Predictions of a model fitted to DFT:

- Co(0001) deposited on MgO(110): ML-r²SCAN+rVV10 with HSE06 band edges Schottky barrier Φ_n 3.0 eV
- Ag(111) deposited on MgWO4(010): ML-r²SCAN+rVV10 with HSE06 band edges Schottky barrier Φ_n 1.0 eV
- Co(0001) deposited on NaTaO3(001): ML-r²SCAN+rVV10 with HSE06 band edges Schottky barrier Φ_n 0.3 eV
- Pt(001) deposited on La2O3(0001): ML-r²SCAN+rVV10 with HSE06 band edges Schottky barrier Φ_n 3.0 eV
- Fe(110) on SiC(11−20) (4H structure): ML-r²SCAN+rVV10 with HSE06 band edges Schottky barrier Φ_n 1.4 eV
- Ru(0001) deposited on GaN(11−20): ML-r²SCAN+rVV10 with HSE06 band edges Schottky barrier Φ_n 1.3 eV
- W(110) on SnO2(110) (rutile structure): ML-r²SCAN+rVV10 with HSE06 band edges Schottky barrier Φ_n -0.4 eV
- TiAl(101) deposited on YF3(010): ML-r²SCAN+rVV10 with HSE06 band edges Schottky barrier Φ_n 3.1 eV
- Tl(0001) deposited on YAlO3(100): ML-r²SCAN+rVV10 with HSE06 band edges Schottky barrier Φ_n 3.0 eV
- Pd(001) deposited on anatase-type TiO2(101): ML-r²SCAN+rVV10 with HSE06 band edges Schottky barrier Φ_n 0.4 eV
- Ru(0001) deposited on CuAlO2(01−12): ML-r²SCAN+rVV10 with HSE06 band edges Schottky barrier Φ_n 1.8 eV
- CuZn(110) on LaInO3(001) (orthorhombic perovskite structure): ML-r²SCAN+rVV10 with HSE06 band edges Schottky barrier Φ_n 1.6 eV
- Pd(111) on MgCO3(10−14) (calcite structure): ML-r²SCAN+rVV10 with HSE06 band edges Schottky barrier Φ_n 3.3 eV
- Ta(110) deposited on YF3(010): ML-r²SCAN+rVV10 with HSE06 band edges Schottky barrier Φ_n 3.4 eV
- Cd(0001) deposited on ScPO4(100): ML-r²SCAN+rVV10 with HSE06 band edges Schottky barrier Φ_n 1.6 eV
- Al(111) deposited on KCl(001): ML-r²SCAN+rVV10 with HSE06 band edges Schottky barrier Φ_n 2.7 eV